Within ML-HSE06, Fe2CrO2(BO3) in Pbam is found to have an electronic polarisability of 11.5 Å³ per formula unit.

Within ML-r2SCAN and r2SCAN+rVV10, Cs3Ho2Br9 in R-3c is found to have an electronic polarisability of 49.1 Å³ per formula unit.

Mg3ZnO4 in Pmmm was studied in ML-r²SCAN, where its electronic polarisability equals 8.0 Å³ per formula unit.

W2MoO4 in I41/amd was studied in ML-PBEsol+U, where its electronic polarisability equals 15.9 Å³ per formula unit.

La3Si7Sn2As14P3 in P21 was studied in ML-r²SCAN, where its electronic polarisability equals 85 Å³ per formula unit.

Within ML-HSE06, YLi3S3 in P-31m is found to have an electronic polarisability of 16.1 Å³ per formula unit.

rhombohedral scandium fluoride in R-3c was studied in ML-r²SCAN, where its electronic polarisability equals 3.91 Å³ per formula unit.

CaPt3(P2O7)2 in P21/c was studied in ML-HSE06, where its electronic polarisability equals 31.0 Å³ per formula unit.